* tetragonal V9AgGeAuSe18 [P4/n]: ML-r2SCAN+rVV10 heat of formation -0.7 eV atom⁻¹
* monoclinic NbGa2W [P2]: ML-r2SCAN estimated band gap 0.0 eV
* P2/c InNbO4(110) deposited on P63/mmc WSe2(0001): ML-r2SCAN+rVV10 (remark: this method failed a lab check) work per unit area to separate the interface into two free surfaces 0.3 J m⁻²
* non-crystalline Hf0.78Al0.16Mg0.06O0.87N0.66: ML-r2SCAN+rVV10 (remark: a learned potential made the glass) energy of formation from the elements -2.7 eV atom⁻¹
* monolayer MoTe2 on Tl(0001): ML-r2SCAN+rVV10 with HSE06 band edges (remark: this method failed a lab check) electron Schottky barrier 0.4 eV
* Nb(110) on LaInO3(001) (orthorhombic perovskite structure): ML-r2SCAN+rVV10 with HSE06 band edges electron Schottky barrier 0.7 eV
* PdCu3 on GaSb(001): ML-r2SCAN with HSE06 band edges (remark: this method failed a lab check) electron Schottky barrier 0.4 eV
* GaBiTeS2 [I4mm]: ML-r2SCAN+rVV10 (remark: without LO-TO splitting) highest Γ-point phonon frequency 344 cm^-1
* Ag2BiAlO4 [Pmn21]: ML-r2SCAN (remark: without LO-TO splitting) highest Γ-point phonon frequency 768 cm^-1
* trigonal Al35BN36 [P3m1]: ML-r2SCAN, quasi-harmonic to first order αV/3 at room temperature (r2SCAN) 3 ppm/K
* La3Pr10Sn3 [Pn-3m]: ML-r2SCAN (remark: 4f levels left out) estimated band gap 0.0 eV
* cubic Hf3Tc4Zn [Im-3m]: ML-HSE06 estimated band gap 0.0 eV
* amorphous Si24Se55S21: ML-r2SCAN+rVV10 (remark: a learned potential made the glass) dens. 3.1 g/cm3
* Ir(001) on top of olivine-structured BeAl2O4(100): ML-r2SCAN+rVV10 (remark: this method failed a lab check) reversible work per unit area to separate the interface into two free surfaces 2.0 J m⁻²
* film of Pm-3n Nb3Au(100) on Fm-3m LiF(100): ML-r2SCAN+rVV10 with HSE06 band edges (remark: this method failed a lab check) electron Schottky barrier 4.8 eV
* FeGe2 [P6/mmm], Ge migration by the interstitial mechanism, path: the easiest: ML-r2SCAN on a learned potential's paths migration energy 0.3 eV